ML-DFT-r2SCAN gives NiMgLa<sub>2</sub> [P4/mmm, #123] a Drude plasma frequency of 4.0 eV.